# Predictions of a model fitted to DFT for possibly hypothetical materials

Cr16B40H3Rh21 (space group Pnc2) was studied in ML-r2SCAN meta-GGA, where its reflectivity (650 nm) equals 53.8 %.

Within ML-r2SCAN meta-GGA, UCo6 (space group Pm-3m) is found to have a reflectivity (650 nm) of 61.2 %.